Surrogate-model predictions

Compound; System; Method; Result
baddeleyite (ZrO2); single O interstitial and a single Li interstitial on neighbouring sites; ML-estimated HSE06; pair binding energy at total charge +1 0.2 eV
polar orthorhombic HfO2; substitutional La on the Hf site and a single Lu atom replacing Hf side by side; surrogate HSE06; complex binding energy for total charge 0 0.71 eV